{"compound": "BiVTeRh", "space_group": "Pmmm", "method": "ML-r2SCAN meta-GGA", "ωp [eV]": 2.86}
{"compound": "Mo2Pt4C3Se3", "space_group": "C2/c", "method": "ML-r2SCAN meta-GGA", "ωp [eV]": 2.68}
{"compound": "TiNGa2", "space_group": "F-43m", "method": "ML-r2SCAN, from the Fermi surface", "average plasma frequency [eV]": 5.41}
{"compound": "ZnCo3Ti2", "space_group": "C2/m", "method": "ML-r2SCAN meta-GGA", "ωp [eV]": 2.70}
{"compound": "Pd5Th2Tb10LaCa4", "space_group": "P4/mmm", "method": "ML-r2SCAN meta-GGA", "ωp [eV]": 2.17}
{"compound": "AlCo2Ag2Te4S4", "space_group": "I-4c2", "method": "ML-r2SCAN meta-GGA", "ωp [eV]": 1.71}
{"compound": "Cu2NiSr8", "space_group": "C2/m", "method": "ML-r2SCAN meta-GGA", "ωp [eV]": 2.01}
{"compound": "SrIr6Al5", "space_group": "Fddd", "method": "ML-r2SCAN meta-GGA", "ωp [eV]": 3.37}
{"compound": "NdPt6Se2S6", "space_group": "Fmmm", "method": "ML-r2SCAN+rVV10, from the Fermi surface", "average plasma frequency [eV]": 1.78}
{"compound": "Ir3Ag4Al2Ti6", "space_group": "P6mm", "method": "ML-r2SCAN meta-GGA", "ωp [eV]": 1.80}
{"compound": "PtLa2H", "space_group": "R-3m", "method": "ML-r2SCAN meta-GGA", "ωp [eV]": 3.72}
{"compound": "Ir2Nb2Ca", "space_group": "I4/mmm", "method": "ML-r2SCAN meta-GGA", "ωp [eV]": 3.86}
{"compound": "GaMo8Pd3", "space_group": "R3m", "method": "ML-r2SCAN meta-GGA", "ωp [eV]": 3.83}
{"compound": "Ge3Cu3Zn8", "space_group": "Immm", "method": "ML-r2SCAN meta-GGA", "ωp [eV]": 5.54}
{"compound": "Sn6GaLa3", "space_group": "Cmmm", "method": "ML-r2SCAN meta-GGA", "ωp [eV]": 3.65}
{"compound": "Mg4Bi5Ca2", "space_group": "Fmmm", "method": "ML-r2SCAN meta-GGA", "ωp [eV]": 3.82}
{"compound": "Pd6ScP4", "space_group": "P-6m2", "method": "ML-r2SCAN meta-GGA", "ωp [eV]": 3.18}
{"compound": "Ir4Ge3", "space_group": "I-43d", "method": "ML-r2SCAN meta-GGA", "ωp [eV]": 2.73}
{"compound": "Co12Ba2P7", "space_group": "P-6", "method": "ML-r2SCAN meta-GGA", "ωp [eV]": 1.49}
{"compound": "Rh2AuCu5", "space_group": "I4/mmm", "method": "ML-r2SCAN meta-GGA", "ωp [eV]": 5.13}
{"compound": "IrRuTi3", "space_group": "I4mm", "method": "ML-r2SCAN meta-GGA", "ωp [eV]": 3.46}
{"compound": "NbFe5Al4", "space_group": "P4/mmm", "method": "ML-r2SCAN meta-GGA", "ωp [eV]": 2.42}
{"compound": "CuTa3", "space_group": "P4/mmm", "method": "ML-r2SCAN meta-GGA", "ωp [eV]": 5.52}
{"compound": "Ba4Sr4La2Hf5V5", "space_group": "Cm", "method": "ML-r2SCAN meta-GGA", "ωp [eV]": 1.46}